Machine-learning estimates, not calculations

crystal	functional	remark	result
V2GaC (0001) (P6_3/mmc)/BaTiO3 (100) (Amm2) interface	ML-estimated r2SCAN+rVV10	this method failed a lab check: work of separation	work of separation (WoS) 3.09 J m⁻²
Ti6Ge5 (110) (Ibam)/TaN (10-10) (P-6m2) interface	ML-estimated r2SCAN+rVV10	-	work of separation (WoS) 2.44 J m⁻²
P6322 Ni3N(11-21) on Cmcm VB(001)	ML-estimated r2SCAN+rVV10	-	work of separation (WoS) 4.91 J m⁻²
ScNi2 (110) (Fd-3m)/LaCd (111) (Pm-3m) interface	ML-estimated r2SCAN+rVV10	-	work of separation (WoS) 2.83 J m⁻²
Ag2BaSnS4 (100) (I222)/BaMg2Bi2 (0001) (P-3m1) interface	ML-estimated r2SCAN+rVV10	-	work of separation (WoS) 0.59 J m⁻²
Pm-3n V3Ge(100) on P41212 Ti5Si4(001)	ML-estimated r2SCAN+rVV10	-	work of separation (WoS) 4.99 J m⁻²
TiSb2 (110) (I4/mcm)/LaCuOSe (101) (P4/nmm) interface	ML-estimated r2SCAN+rVV10	this method failed a lab check: work of separation	work of separation (WoS) 1.41 J m⁻²
Pnma Ir3Si4(100) on P63/m Si3N4(10-10)	ML-estimated r2SCAN+rVV10	this method failed a lab check: work of separation	work of separation (WoS) 2.76 J m⁻²
ZrTe3 (10-1) (P2_1/m)/Ga2AsP (100) (P-4m2) [zincblende (110)] interface	ML-estimated r2SCAN+rVV10	this method failed a lab check: work of separation	work of separation (WoS) 0.81 J m⁻²
NbIr (110) (P4/mmm)/Hf5Si3 (0001) (P6_3/mcm) interface	ML-estimated r2SCAN+rVV10	-	work of separation (WoS) 4.54 J m⁻²
NbAs (103) (I4_1md)/V3Sb (100) (Pm-3n) interface	ML-estimated r2SCAN+rVV10	-	work of separation (WoS) 2.97 J m⁻²
TiAl3 (112) (I4/mmm)/Fe2O3 (01-12) (R-3c) interface	ML-estimated r2SCAN+rVV10	this method failed a lab check: work of separation	work of separation (WoS) 2.33 J m⁻²
HoMg (100) (Pm-3m)/ScAlN2 (010) (Pmc2_1) [wurtzite (10-10)] interface	ML-estimated r2SCAN+rVV10	this method failed a lab check: work of separation	work of separation (WoS) 2.4 J m⁻²
W (110) (Im-3m)/RbHoSe2 (0001) (R-3m) interface	ML-estimated r2SCAN+rVV10	this method failed a lab check: work of separation	work of separation (WoS) 0.33 J m⁻²
film of Li (110) on O-terminated PtCoO2 (01−11) (delafossite type)	ML-estimated r2SCAN+rVV10	this method has passed no lab check, and failed one on pairs that react	interfacial cleavage energy 3.47 J m⁻²
MgB2 (10-11) (P6/mmm)/MgTiO3 (0001) (R-3) interface	ML-estimated r2SCAN+rVV10	this method failed a lab check: work of separation	work of separation (WoS) 1.16 J m⁻²
PbS (111) (Fm-3m)/WS2 (0001) (P6_3/mmc) interface	ML-estimated r2SCAN+rVV10	-	work of separation (WoS) 0.25 J m⁻²
SrPd5 (10-10) (P6/mmm)/MnF2 (110) (P4_2/mnm) interface	ML-estimated r2SCAN+rVV10	this method failed a lab check: work of separation	work of separation (WoS) 1.13 J m⁻²
Ti2AlN (10-10) (P6_3/mmc)/W (100) (Im-3m) interface	ML-estimated r2SCAN+rVV10	-	work of separation (WoS) 2.75 J m⁻²
MoB2 (10-11) (R-3m)/LaS (100) (Fm-3m) interface	ML-estimated r2SCAN+rVV10	-	work of separation (WoS) 2.38 J m⁻²
TbHg (100) (Pm-3m)/Cu (111) (Fm-3m) interface	ML-estimated r2SCAN+rVV10	-	work of separation (WoS) 2.79 J m⁻²
RuO2 (100) (P4_2/mnm)/Te2O5 (100) (P2_1) interface	ML-estimated r2SCAN+rVV10	this method failed a lab check: work of separation	work of separation (WoS) 1.84 J m⁻²
film of K (110) on C-terminated WC (0001) (tungsten carbide type)	ML-estimated r2SCAN+rVV10	this method has passed no lab check, and failed one on pairs that react	interfacial cleavage energy 1.64 J m⁻²
CaF2 (111) (Fm-3m)/ScAlN2 (010) (Pmc2_1) [wurtzite (10-10)] interface	ML-estimated r2SCAN+rVV10	-	work of separation (WoS) 1.11 J m⁻²